Values estimated by a neural network for real and hypothetical materials:

With ML-PBEsol with spin–orbit coupling, we obtain for HfRhAs [P-62m, no. 189] a bulk resistivity at room temperature of 99 μΩ cm.